Mn5CrO8 in C2/m | ML-r2SCAN+U | ρ_calc 4.84 g/cm^3
C18H36I20N4 in P-1 | ML-r2SCAN+rVV10 | ρ_calc 3.55 g/cm^3
PdSb in P4/nmm | ML-r2SCAN+rVV10 | ZPE 21.0 meV/atom
Ho3CuSiS7 in #173 | ML-HSE06 (remark: 4f levels left out) | estimated band gap with SOC 2.76 eV